Estimated by a model fitted to DFT

Calculations on Fm-3m Rh(111) on Amm2 KNbO3(100) with ML-r2SCAN+rVV10 (remark: this method failed a lab check: work of separation) yield an ideal work of separation of 0.52 J/m^2.
With ML-r2SCAN+rVV10, we obtain for a Fm-3m ScSe(100)/P4_2/mnm RuO2(110) junction an ideal work of separation of 3.58 J/m^2.
Calculations on a Fddd Sc2Se3(001)/R-3m KPrO2(10-14) junction with ML-r2SCAN+rVV10 yield an ideal work of separation of 0.74 J/m^2.
Calculations on an I4/mcm BaTe2(112)/P-4m2 AlGaAs2(100) [zincblende (110)] junction with ML-r2SCAN+rVV10 yield an ideal work of separation of 0.76 J/m^2.
With ML-r2SCAN+rVV10, we obtain for VSi-terminated V3Si(001) with a CuZn(110) overlayer (remark: this method has passed no lab check, and failed one on pairs that react) an ideal work of separation of 3.57 J/m^2.
Calculations on a C2/m TiO(20-1)/Pm-3m YPt3(100) junction with ML-r2SCAN+rVV10 yield an ideal work of separation of 4.18 J/m^2.
With ML-r2SCAN+rVV10, we obtain for a Fm-3m Pd(111)/Pm-3m PaIr3(110) junction an ideal work of separation of 4.24 J/m^2.
With ML-r2SCAN+rVV10, we obtain for a P4_2/mnm CoF2(100)/R-3m AgScO2(01-12) junction an ideal work of separation of 1.02 J/m^2.
With ML-r2SCAN+rVV10, we obtain for an I4/mmm WSi2(110)/Fm-3m HfN(100) junction an ideal work of separation of 2.79 J/m^2.
With ML-r2SCAN+rVV10, we obtain for a Pm-3m YPd3(111)/P6_322 BaAl2O4(0001) junction (remark: this method failed a lab check: work of separation) an ideal work of separation of 1.74 J/m^2.
With ML-r2SCAN+rVV10, we obtain for a Fd-3m YPt2(111)/C2/m Pt3Si(11-1) junction an ideal work of separation of 4.24 J/m^2.
With ML-r2SCAN+rVV10, we obtain for a Pm-3m ThRh3(111)/Fm-3m Au(100) junction an ideal work of separation of 3.05 J/m^2.
Calculations on Fd-3m Ge(111) on Fm-3m Li3Sb(111) with ML-r2SCAN+rVV10 yield an ideal work of separation of 1.08 J/m^2.
With ML-r2SCAN+rVV10, we obtain for a Pm-3m HoMg(100)/I-43d Sc4C3(110) junction (remark: this method failed a lab check: work of separation) an ideal work of separation of 2.55 J/m^2.
With ML-r2SCAN+rVV10, we obtain for a P6_3/mmc Ti2AlN(0001)/Fm-3m K2Te(111) junction (remark: this method failed a lab check: work of separation) an ideal work of separation of 1.01 J/m^2.
Calculations on Ccce AuSn4(010) on Fd-3m Si(110) with ML-r2SCAN+rVV10 (remark: this method failed a lab check: work of separation) yield an ideal work of separation of 1.61 J/m^2.